# Learned estimates of DFT results for materials that may not exist (not first-principles results)

Formula  Space group  Case  Functional  Remark  Result
Y8SiBi3Te4  R-3m  -  ML-r²SCAN+rVV10  -  formation energy per atom -1.37 eV per atom
Cr₃O₈Te  P1  -  ML-r²SCAN+U  -  m_e* 4.7 m_e
Na3BAs2  P21/m  Be on B's site  ML-r²SCAN with HSE06 band edges  further charges may be stable  E(0/−) - E_VBM 0.38 eV
Bi₂O₁₃P₄  C2/c  Sn replacing Bi (Sn_Bi), in the growth that favours it most  ML-r²SCAN with HSE06 band edges  further charges may be stable  midgap formation energy 1.13 eV
Pd₉PtTi₂  I4/mmm  Ti diffusion via vacancies, path: the easiest  ML-r²SCAN on a learned potential's paths  -  diffusion barrier 1.93 eV
Ba₃P₄(110) [Fdd2]/BN(0001) [P6₃/mmc] interface  -  -  ML-r²SCAN+rVV10  this method failed a lab check  work of separation W_sep 0.29 J/m²
Ga₄N₁₀P₃Sc  Pm  -  ML-r²SCAN+rVV10  -  shear modulus μ 91 GPa
P-3m1 BaMg2As2(0001) on F-43m InSb(110)  -  -  ML-r²SCAN+rVV10 with HSE06 band edges  -  valence band offset (film relative to the substrate) -0.50 eV
C8H8ClN3O2S  P-1  -  ML-r²SCAN+rVV10  -  m_h* 8.9 m_e
AgLiSbSi  Fm3̄m  -  ML-PBEsol, from the Fermi surface  -  direction-averaged plasma frequency 6.11 eV
Cu₃NbSe₄(100) [P4̄3m]/VN(100) [Fm3̄m] interface, lattice match 2  -  -  ML-r²SCAN+rVV10  this method failed a lab check  work of separation W_sep 0.93 J/m²
PPdTi  Pnma  palladium–titanium anti-site defect pair, charge: 0  ML-DFT (r2SCAN)  -  defect formation energy E_form of a closely spaced antisite pair 1.55 eV
Mg6Zn2Ni6Pt  P3m1  -  ML-DFT (r2SCAN)  -  plasma energy ħω_p (r2SCAN) 4.52 eV
Ge11S14  Amm2  S vacancy  ML-DD-RSH-CAM  further charges may be stable  E(0/−) - E_VBM 1.22 eV
Mo₂Ni₃S₁₂W  P3̄1m  -  ML-r²SCAN+rVV10  -  formation energy per atom -0.54 eV per atom
O₂Se₃Y₃  I4/mmm  -  ML-G0W0 with spin-orbit coupling  -  predicted energy gap 1.37 eV
1L ZrNCl on a NiSi₂(110) electrode  -  -  ML-r²SCAN+rVV10  -  unrelaxed work of separation W_sep 0.28 J/m²
Hg₀.₅₆₂₅Zn₀.₄₃₇₅S₀.₅Se₀.₅/Zn₀.₅Hg₀.₅S interface grown on ZnSe(001)  -  -  ML-HSE06+SOC  this method failed a lab check  valence band offset (first layer relative to the second layer) 0.39 eV
Pnma Sr2Si(100) on P212121 Ag2GeO3(010)  -  -  ML-r²SCAN+rVV10 with HSE06 band edges  -  valence band offset (film relative to the substrate) 1.09 eV
Mg3Ge4  P63/m  N on Ge's site  ML-hybrid DFT (HSE06)  further charges may be stable  E(0/−) - E_VBM 0.54 eV
AmBa₂HfO₆  P4/mmm  -  ML-hybrid DFT (HSE06)  -  predicted energy gap 2.59 eV
ZnTe(100) [F4̄3m]/PbF₂(111) [Fm3̄m] interface  -  -  ML-r²SCAN+rVV10  this method failed a lab check  work of separation W_sep 0.49 J/m²
AlGe₂La₃  Pnma  (101) face  ML-DFT (PBEsol)  -  work function 2.64 eV
GaN/In₀.₀₆₂₅Al₀.₀₆₂₅Ga₀.₈₇₅N interface grown on AlN(0001)  -  -  ML-HSE06+SOC  this method failed a lab check  conduction band offset (second layer relative to the first layer) -0.14 eV